Properties predicted by machine learning (not simulated directly):

Q: What does ML-r2SCAN with HSE06's shift give for amorphous Al63Si21Hf16 oxide (remark: a learned potential made the glass; this method failed a lab check)?
A: The predicted Tauc gap is 6.08 eV.

Q: What does ML-r2SCAN give for Ti<sub>3</sub>Nb<sub>3</sub>Ga<sub>2</sub>N<sub>8</sub> (No. 25)?
A: The plasma frequency is 3.39 eV.

Task: estimate the ML-r2SCAN+U result for Tl4RuF6 (R-3c).
Answer: shear modulus 9.3 GPa

Q: What does ML-HSE06 give for Sr2Al5InNi2Ge5 (R-3m)?
A: The predicted band gap is 0.00 eV.

Q: What does ML-RPBE give for the (111) surface of AlPd3 (Pm-3m)?
A: The adsorption energy of CO by RPBE is -1.41 eV.

Q: What does ML-r2SCAN give for Ce<sub>2</sub>GdSi<sub>4</sub> (No. 136)?
A: The formation energy is -0.74 eV/atom.

Q: What does ML-HSE06 give for Sr7Pb9F33 (R-3m)?
A: The predicted band gap is 0.03 eV.

Q: What does ML-r2SCAN+rVV10 give for P63/mmc Nd(0001) on Pm-3m HfRu(100) (remark: this method failed a lab check)?
A: The work of separation is 3.54 J/m².